Approximate values from a learned model.

ML-DFT-r2SCAN run on Pt₂Pd₂CoFe (Pmmm) finished: ħω_p,min = 4.66 eV